Machine-learning estimates, not calculations

hcp Os(0001)/hexagonal Hf(0001) / ML-r²SCAN+rVV10 / ideal work of separation (W_sep): 5.75 J/m²
P63/mmc Ti3SiC2(10-12) on R-3m NaRhO2(10-14) / ML-r²SCAN+rVV10 (remark: this method failed a lab check: work of separation) / ideal work of separation (W_sep): 2.98 J/m²
cubic ZnSe(110)/monoclinic In6S7(100) / ML-r²SCAN+rVV10 / ideal work of separation (W_sep): 0.6 J/m²
bcc Cs(100)/cubic ScAuSn(100) / ML-r²SCAN+rVV10 (remark: this method failed a lab check: work of separation) / ideal work of separation (W_sep): 0.99 J/m²
I41/amd Sn(100) on Pm-3n V3Si(100) / ML-r²SCAN+rVV10 / ideal work of separation (W_sep): 2.63 J/m²
cubic Ar(100)/cubic PtP2(100) / ML-r²SCAN+rVV10 / ideal work of separation (W_sep): 0.14 J/m²
C2/m NbTe2(10-1) on R-3m Ti5Al2C3(0001) / ML-r²SCAN+rVV10 / ideal work of separation (W_sep): 2.21 J/m²
orthorhombic AuSn4(010)/tetragonal SnO2(110) / ML-r²SCAN+rVV10 (remark: this method failed a lab check: work of separation) / ideal work of separation (W_sep): 1.24 J/m²
ε-GaSe(0001)/cubic Rb2TeCl6(111) / ML-r²SCAN+rVV10 / ideal work of separation (W_sep): 0.23 J/m²
β-W(100)/cubic InP(110) / ML-r²SCAN+rVV10 (remark: this method failed a lab check: work of separation) / ideal work of separation (W_sep): 2.87 J/m²
orthorhombic SrSn(111)/hexagonal MgB2(0001) / ML-r²SCAN+rVV10 / ideal work of separation (W_sep): 2.31 J/m²
monoclinic Nb6C5(11-1)/tetragonal K2UO4(001) / ML-r²SCAN+rVV10 (remark: this method failed a lab check: work of separation) / ideal work of separation (W_sep): 1.4 J/m²